# Values estimated by a neural network for possibly hypothetical materials

formula, space group, theory, estimated minimum vertical gap between the valence and conduction bands [eV]
Ba₃GaIrO₈, #44, ML-HSE06, 1.49
RbTlZnCl₄, #8, ML-HSE06, 5.32
Rh₂GeS₅, #15, ML-HSE06, 1.42
Y2(CN2)NI, Cmmm, ML-r2SCAN+rVV10, 2.34
V₂Zn₉Fe₄O₂₀, #1, ML-r2SCAN, 1.58
KBa₂Sb₂O₆(BO₃), #26, ML-r2SCAN, 2.67
Na₂AlTeBr₃F₆, #4, ML-HSE06, 4.14
Ca₅Sb₄, #64, ML-HSE06, 0.72